Q: What does ML-r2SCAN give for a (1 1 1) slab of cubic ScPd3 [#221]?
A: The surface energy is 1.6 J/m².

Task: estimate the ML-r²SCAN+rVV10 result for a (3 1 4) slab of tetragonal Ca2Ru [#139].
Answer: surface energy 0.6 J/m²

Task: estimate the ML-r2SCAN result for the (100) surface of La6SiAs2S3 [C2/m].
Answer: surface energy 0.6 J/m²

Task: estimate the ML-r2SCAN result for the (102) surface of Na2LuSc5Te10 [Pm].
Answer: surface energy 0.4 J/m²

Task: estimate the ML-r2SCAN result for a (1 0 2) slab of tetragonal BaTiPd2Bi2 [#122].
Answer: surface energy 0.8 J/m²

Q: What does ML-r²SCAN+rVV10 give for a (1 0 1) slab of orthorhombic Y3Ag2Zn9 [#71]?
A: The surface energy is 1.5 J/m².

Task: estimate the ML-r²SCAN+rVV10 result for the (010) surface of Cs4La2O5 [P2/c].
Answer: surface energy 0.3 J/m²

Task: estimate the ML-r2SCAN result for a (1 1 0) slab of tetragonal manganese silicon nitride [#122].
Answer: surface energy 2.1 J/m²

Q: What does ML-r2SCAN give for a (3 0 -1) slab of monoclinic Ti3N2 [#12]?
A: The surface energy is 1.9 J/m².

Q: What does ML-r2SCAN give for a (2 0 1) slab of monoclinic Ba3La4S9 [#9]?
A: The surface energy is 0.7 J/m².

Task: estimate the ML-r2SCAN result for a (0 1 0) slab of orthorhombic SrGaHfTaO7 [#74].
Answer: surface energy 1.3 J/m²

Q: What does ML-r2SCAN give for a (1 3 1) slab of orthorhombic Al2PtGa [#63]?
A: The surface energy is 1.2 J/m².

Task: estimate the ML-r2SCAN result for the (110) surface of ScNi2In [Fm-3m].
Answer: surface energy 1.5 J/m²

Q: What does ML-r²SCAN+rVV10 give for a (10-13) slab of trigonal Li2Ni3In [#164]?
A: The surface energy is 1.5 J/m².

Q: What does ML-r²SCAN+rVV10 give for a (1 -3 2) slab of triclinic CrIn3Al8Sb12 [#1]?
A: The surface energy is 0.7 J/m².

Task: estimate the ML-r²SCAN+rVV10 result for a (10-12) slab of hexagonal Nb2SiH [#194].
Answer: surface energy 2.4 J/m²